Rough figures, taken from calculations and perturbed at random.

In this work, the migration barrier (in all three dimensions) for Cl diffusing interstitially in GaAs (gallium monoarsenide) (F-43m, zinc-blende, 1+ charge state) at the approximate DFT (r2SCAN) level is about 1.60 eV.
For Hf on Si's site next to a vacancy of Si in α-quartz SiO2 (P3221) (remark: Hf_Si–v_Si(-4) can rearrange into a lower defect; Hf_Si–v_Si(-4) has rearranged away from the named sites; Hf_Si–v_Si(-4) may not be converged; Hf_Si–v_Si can rearrange into a lower defect), approximate hybrid DFT (HSE06) gives the metastable transition level below conduction band (-3/-4) as about 1.94 eV.
We consider the BiOCl/Mo0.25W0.75S2 vdW heterojunction, for which the approximate r²SCAN+rVV10 with HSE06 band edges electron barrier from the lower sheet into the upper is -0.79 eV.
The approximate DFT (r2SCAN) functional places the upper bound on the migration barrier (in all three dimensions) for Ti diffusing interstitially in HfO2 (hafnium(IV) oxide) (P2_1/c, monoclinic, 2+ charge state) (remark: If the spin changes on the way, to 2 unpaired electrons, the barrier in r2SCAN could be as low as 2.66 eV; If the spin changes on the way, to 2 unpaired electrons, the barrier in HSE06 could be as low as 2.61 eV) at about 3.3 eV.
